compound; space group; method; free-carrier plasma frequency [eV]
CaCuAuP; P4/nmm; ML-DFT (r2SCAN); 4.75
HgSn2As2; C2/m; ML-r²SCAN+rVV10; 4.36
Sr3NbO6; P21/c, #14; ML-DFT (r2SCAN); 0.55
La2NiRh4Sb3; P-4m2; ML-DFT (r2SCAN); 2.44